Estimated by a model fitted to DFT

{"compound": "garnet Y3Al5O12", "space_group": "Ia-3d, no. 230", "system": "sulfur hopping between interstitial positions, charge state +2", "method": "ML-predicted r2SCAN", "migration barrier [eV]": 1.24}
{"compound": "3C-SiC", "space_group": "F-43m, no. 216", "system": "diffusion of the Ti(Si)-V(Si) complex, charge state +2", "method": "estimated r2SCAN", "migration barrier [eV]": 6.15}
{"compound": "ordered zinc-blende In0.5Ga0.5As", "space_group": "P-4m2, no. 115", "system": "beryllium hopping between interstitial positions, charge state 0", "method": "estimated HSE06", "migration barrier [eV]": 0.82}
{"compound": "CdTe", "system": "diffusion of the Ba(Cd)-V(Cd) complex, charge state -2", "method": "ML-r2SCAN", "migration barrier [eV]": 1.61}
{"compound": "β-Si3N4", "space_group": "P6_3/m, no. 176", "system": "tantalum hopping between interstitial positions, charge state +3", "method": "ML-predicted r2SCAN", "migration barrier [eV]": 0.93}
{"compound": "La2O3", "space_group": "P-3m1", "system": "Nb migration by the interstitial mechanism, hexagonal, charge +2", "method": "estimated HSE06", "migration barrier [eV]": 1.78}
{"compound": "wurtzite BeO", "space_group": "P6_3mc, no. 186", "system": "germanium hopping between interstitial positions, charge state 0", "method": "ML-predicted HSE06", "migration barrier [eV]": 0.85}
{"compound": "zircon-type ZrSiO4", "space_group": "I4_1/amd, no. 141", "system": "diffusion of the As(O)-V(O) complex, charge state +1", "method": "estimated r2SCAN", "migration barrier [eV]": 2.61}